Crystal  Space group  Case  Functional  Remark  Result
cubic TmPt7  Fm-3m  (111) slab  ML-RPBE  -  surface energy 1.22 J/m²
monoclinic Hf2ZrO6  C2/c  Va_O  an ML model of the study of a defect (r²SCAN, against HSE06's band edges)  further charges may be stable  defect's formation energy in mid-gap, under the growth that favours it -0.95 eV
monolayer GaS on Ir(111)  -  -  ML-r²SCAN+rVV10 with HSE06 band edges  this method failed a lab check  electron barrier 0.92 eV
monoclinic Na2Zn2TeO6  C2/c  -  ML-HSE06  -  predicted band gap 3.85 eV
amorphous Hf36Si25Sc20Al19 oxide  -  -  ML-r²SCAN+rVV10  a learned potential made the glass  formation energy -3.45 eV/atom
film of Ti3Ir on a-Al2O3, interfacial oxygen 2 nm⁻²  -  -  ML-r2SCAN  a learned potential made the glass  unrelaxed work of separation 3.36 J/m²
orthorhombic Zn2Cu2Hg3GeS8  Pmc21  -  ML-r2SCAN  -  electronic permittivity 8.5
Sr2SeO5  I4mm  -  ML-r²SCAN+rVV10  -  bulk modulus 69 GPa
theta-AlF3  -  Va_F, under the most favorable growth conditions for the defect  ML-r²SCAN with HSE06 band edges  further charges may be stable  formation energy with Fermi level in mid gap -0.26 eV
monoclinic Rh2ZrBr6  Pm  (302) slab, from the bulk band edges  ML-r²SCAN+rVV10  -  ionization potential 5.74 eV
orthorhombic TlNaAl6O4N4  C222  (010) slab  ML-r2SCAN  -  ionization potential 4.07 eV
MgBeSi2P4  I-4  Al on Si's site  an ML model of the study of a defect (r²SCAN, against HSE06's band edges, with one trapped carrier's self-interaction removed)  further charges may be stable  defect's formation energy in mid-gap, under the growth that favours it 0.54 eV